According to ML-r2SCAN with HSE06's shift, amorphous (Lu2O3)0.436(Al2O3)0.274(ZrO2)0.291 (remark: a learned potential made the glass; this method failed a lab check) has an estimated Tauc gap of 5.45 eV. At the ML-r2SCAN with HSE06's shift level, silicon zinc aluminum oxide glass (Si0.73Zn0.21Al0.06O1.76) (remark: a learned potential made the glass; this method failed a lab check) shows an estimated Tauc gap of 5.10 eV. According to ML-r2SCAN with HSE06 band edges, Hf5Ge3 on AlN(10-10) (remark: this method failed a lab check) has an electron barrier of 2.38 eV. According to ML-r2SCAN+rVV10, Ba3VSb3O (No. 62) has a mean lattice thermal conductivity with one isotope of each element at 300 K by the Boltzmann equation in r2SCAN of 1.84 W/(m K).